These calculated values have been blurred a little, so none is exact.

In this work, the CBO (MoS₂ − phosphorene) for a vertical MoS₂/phosphorene heterostructure of monolayers at the approximate r2SCAN+rVV10 with HSE06 band edges level is about 0.28 eV.
Checked the approximate r2SCAN+rVV10 with HSE06 band edges CBO (GaSe − BiI₃) for a vertical GaSe/BiI₃ heterostructure of monolayers and got 1.2 eV.
Here the CBO (PtTeSe − SnSe₂) for a vertical PtTeSe/SnSe₂ heterostructure of monolayers is given by approximate r2SCAN+rVV10 with HSE06 band edges as about 0.6 eV.
Property: CBO (CdI₂ − PbI₂); system: a vertical CdI₂/PbI₂ heterostructure of monolayers; approximate r2SCAN+rVV10 with HSE06 band edges value: about 1.2 eV.
Using approximate r2SCAN+rVV10 with HSE06 band edges, we find that the CBO (Bi₂Se₃ − MoSe₂) for a vertical Bi₂Se₃/MoSe₂ heterostructure of monolayers is about -1.75 eV.
With exchange and correlation described by approximate r2SCAN+rVV10 with HSE06 band edges, the CBO (Mo₀.₂₅W₀.₇₅S₂ − SiH) for a vertical Mo₀.₂₅W₀.₇₅S₂/SiH heterostructure of monolayers is about -1.08 eV.
We report the approximate r2SCAN+rVV10 with HSE06 band edges CBO (SnS − GaTe) for SnS on GaTe as 0.7 eV.
The predicted CBO (BiOCl − Bi₂Te₃) for a vertical BiOCl/Bi₂Te₃ heterostructure of monolayers, using approximate r2SCAN+rVV10 with HSE06 band edges, is -0.1 eV.
Note that the approximate r2SCAN+rVV10 with HSE06 band edges CBO (SnSe − PbI₂) for a vertical SnSe/PbI₂ heterostructure of monolayers is 0.60 eV.
The approximate r2SCAN+rVV10 with HSE06 band edges value of the CBO (Mo₀.₂₅W₀.₇₅S₂ − WSe₂) for a vertical Mo₀.₂₅W₀.₇₅S₂/WSe₂ heterostructure of monolayers is about -0.4 eV.
The table lists the approximate r2SCAN+rVV10 with HSE06 band edges CBO (SrFI − BiTeCl) for SrFI on BiTeCl as about 3.8 eV.
Question: For a vertical PtSe₂/SnS heterostructure of monolayers, what is the CBO (PtSe₂ − SnS) in approximate r2SCAN+rVV10 with HSE06 band edges? Answer: about -1.16 eV.
The entry for In2Se3-tet on MgPSe3 records the approximate r2SCAN+rVV10 with HSE06 band edges CBO (In₂Se₃-tet − MgPSe₃) as about -0.57 eV.
The approximate r2SCAN+rVV10 with HSE06 band edges result for the CBO (HfSSe − WTe₂) of a vertical HfSSe/WTe₂ heterostructure of monolayers (remark: unreliable, as it has next to no gap) is -1.7 eV.
Result for a vertical antimonene/BiOBr heterostructure of monolayers (remark: unreliable, as it has next to no gap), approximate r2SCAN+rVV10 with HSE06 band edges level, CBO (antimonene − BiOBr): 1.81 eV.
